| formula | space group | system | functional | remark | result |
|---|---|---|---|---|---|
| Mg(0001)/Al₂O₃(011̄2) (corundum type) stack | - | - | ML-r2SCAN+rVV10 | this method failed a lab check | W_sep 0.94 J/m^2 |
| Sr₄RhAu intermetallic | P4/mmm, no. 123 | - | ML-r²SCAN | - | incompressibility 27.7 GPa |
| Ir₂Nb₇ intermetallic | P3̄1m, no. 162 | - | ML-r²SCAN | - | heat of formation -0.36 eV atom⁻¹ |
| Fm-3m CaF2(111) on 4H SiC(11-20) | - | - | ML-r2SCAN+rVV10 | this method failed a lab check | W_sep 1.36 J/m^2 |
| Ga₃O₇P | R3m, no. 160 | hydrogen interstitial | ML-r2SCAN with HSE06 band edges | further charges may be stable | (+/0) defect level above the top of the valence band 4.97 eV |
| Hf3O3N2 | Cmcm | Y on Hf's site | ML-r2SCAN with HSE06 band edges | further charges may be stable | (0/-) defect level above the top of the valence band 0.35 eV |
| Pb2Ge2O5 | R-3 | - | ML-r²SCAN | - | incompressibility 24.4 GPa |
| TaCr₂Ni₇Pt₂ intermetallic | Pm, no. 6 | - | ML-r²SCAN | - | predicted band-gap energy 0.00 eV |
| RhSn on an In₂AsP(110) substrate | - | - | ML-r2SCAN with HSE06 band edges | this method failed a lab check | n-type Schottky barrier -0.02 eV |
| 1L SnSe in contact with Pb(100) | - | - | ML-r2SCAN+rVV10 | - | work per unit area to rigidly separate the interface 0.48 J/m^2 |
| LaInN₂ (lanthanum indium nitride) | Pna2₁, no. 33 | (010) surface plane | ML-r²SCAN | - | E_surf 1.02 J/m^2 |
| MgAl2SiN4 | Pc | - | ML-HSE06 with spin-orbit coupling where it matters, over all directions | - | average electron effective mass 0.34 m_e |